Approximate values from a learned model for known or invented materials.

With ML-r²SCAN, we obtain for Sc and P on each other's sites in Sc2ZrTlP2Se2 [R-3m] (charge: 0) a total energy change on exchanging the positions of two nearby atoms of 4.4 eV.

Calculations on a (2-10)-oriented surface of Mg15PdHf8O32 (magnesium palladium hafnium oxide) [No. 1] with ML-r²SCAN yield an adsorption energy E_ads of H at the r2SCAN level of -0.8 eV.

Calculations on a largely disordered LaNi electrode on a-ZrO2 with ML-r²SCAN (remark: a learned potential made the glass) yield an unrelaxed interfacial separation energy per unit area of 4.0 J m⁻².

With ML-r²SCAN, we obtain for Sr3Tb2Mn2Co3O14 [No. 114] an elastic shear modulus of 90 GPa.

With ML-DD-RSH-CAM, we obtain for P on S's site in Ag3NbSe2S2 [Cmm2] (remark: further charges may be stable) a transition level ε(0/−1) measured from the VBM of 1.2 eV.

Calculations on the Y-Rh-Pt compound Y4Rh3Pt9 [No. 139] with ML-r²SCAN yield a Drude plasma energy ħΩ_p of 3.4 eV.

With ML-r²SCAN, we obtain for amorphous Si52La26Ti14P8 oxide (remark: a learned potential made the glass) a static k value of 10.

Calculations on a (101)-oriented surface of Ba2GeO4 [No. 139] with ML-r²SCAN+U yield a γ_surf of 0.7 J m⁻².

With ML-r²SCAN with HSE06's shift, we obtain for non-crystalline hafnium lanthanum oxide (La/(Hf+La) = 0.11) (remark: a learned potential made the glass; this method failed a lab check) an estimated optical gap E_opt from Tauc extrapolation of 5.5 eV.

With ML-RPBE, we obtain for a (0001)-oriented surface of CaPdAs (calcium palladium arsenide) [No. 194] an Ead of O using RPBE of -0.4 eV.

With ML-r²SCAN+rVV10, we obtain for 1L-PtS2 contacted by Ir(110) an unrelaxed separation energy per unit area of 2.3 J m⁻².

Calculations on cubic KCl(110) on a cubic SrO(100) substrate with ML-r²SCAN+rVV10 (remark: this method failed a lab check) yield a work of separation of 0.3 J m⁻².